A fitted model's guesses for real and hypothetical materials (not first-principles results):

Task: estimate the ML-r²SCAN result for the (10-14) surface plane of ZrGeSb (space group #155).
Answer: γ_surf 1.09 J/m^2

Task: estimate the ML-GGA-PBEsol result for the (111) surface plane of LiTlY₂S₄ (space group #63).
Answer: γ_surf 0.50 J/m^2

Q: What does ML-r2SCAN+rVV10 give for the (11-20) surface of Ag3As (space group P63cm)?
A: The γ_surf is 0.85 J/m^2.

Task: estimate the ML-r²SCAN result for the (100) surface plane of Nb₆Zn₃NiIn₂ (space group #131).
Answer: γ_surf 1.89 J/m^2

Task: estimate the ML-r2SCAN+U result for the (100) surface plane of SrCaLaFe₃O₉ (space group #65).
Answer: γ_surf 1.21 J/m^2

Q: What does ML-r2SCAN+rVV10 give for the (11-20) surface plane of KInF₃ (space group #147)?
A: The γ_surf is 0.39 J/m^2.

Task: estimate the ML-r²SCAN result for the (21-2) surface plane of VSbH₆C₈O₇ (space group #2).
Answer: γ_surf 0.12 J/m^2

Q: What does ML-r²SCAN give for the (111) surface of La2Mo3O12 (space group Pba2)?
A: The γ_surf is 0.51 J/m^2.